Surrogate-model predictions

With ML-r²SCAN+rVV10, we obtain for P63/mmc Hf2S(0001) on Fm-3m Au(100) a work of separation per unit area of 4.4 J/m².
With ML-r²SCAN+rVV10, we obtain for η′-Cu6Sn5(100) on hexagonal K3Sb(10-11) (remark: this method failed a lab check: work of separation) a work of separation per unit area of 0.9 J/m².
Calculations on rhombohedral GaF3(0001) on rhombohedral NiBr2(0001) with ML-r²SCAN+rVV10 yield a work of separation per unit area of 0.2 J/m².
Calculations on hexagonal C(0001) on pyrite-type PdAs2(111) with ML-r²SCAN+rVV10 yield a work of separation per unit area of 0.5 J/m².